Machine-learning estimates, not calculations

cubic GaAs, defect pair of a Ca atom occupying a Ga lattice site and a N atom occupying an As lattice site (Ca(Ga)–N(As)) | surrogate hybrid DFT (HSE06) | binding energy (positive if they attract) (Fermi level at the conduction band's bottom): 0.89 eV
rutile GeO2 in P42/mnm, tetragonal, defect pair of an As atom occupying an O lattice site and a Hf atom occupying a Ge lattice site (As(O)–Hf(Ge)) | estimated hybrid DFT (HSE06) | binding energy (positive if they attract) (As_O(0) + Hf_Ge(0) → As_O–Hf_Ge(0)): -0.18 eV